Estimated by a model fitted to DFT

Compound, System, Theory, Binding energy E_b (positive means attraction) for (Lu_Hf–P_Hf)× from Lu_Hf′ + P_Hf• [eV]
monoclinic hafnium dioxide, complex of a lutetium dopant on a hafnium site and a phosphorus dopant on a hafnium site, surrogate HSE, 0.53